Estimates, from a fitted model

For each compound: ML-estimated band gap [eV]; ML-estimated Vickers hardness [GPa]; ML-estimated bulk modulus [GPa]; ML-estimated thermal conductivity [W/(cm K)]
Na2AsH5O6 (space group P21/c): 5.24, 1.1, 30.6, 0.0123
CaCr1.9Al0.1O4: 2.96, 13, 188, 0.0496
SrMn₂V₂S₈: 0.94, 2.6, 40.2, 0.0134
C₄O₀.₂TeN₃.₈: 2.80, 1.8, 10.5, 0.0302
NiC₀.₉₅Si₀.₀₅O₃: 4.28, 5.5, 136, 0.064
Bi0.99Sb0.01AsO4: 3.50, 4.9, 121, 0.0224
CsHf₀.₆₇W₁.₃₃O₆: 3.54, 5.1, 73, 0.0170
Pd₀.₉₅Al₀.₀₅O: 0.80, 6.9, 191, 0.120